A fitted model's guesses for real and hypothetical materials

Formula, Method, Remark, Work of separation W_sep [J m⁻²]
Os(0001) on SrF2(111) (fluorite structure), ML-r2SCAN+rVV10, this method failed a lab check, 0.55
Ti (0001)/Ta2C (01−12) interface, ML-r2SCAN+rVV10, this method failed a lab check, 4.46
Pd (001)/TiN (110) interface, ML-r2SCAN+rVV10, this method failed a lab check, 3.56
NiAl(110) on SrVO3(110) (cubic perovskite structure), ML-r2SCAN+rVV10, this method failed a lab check, 1.22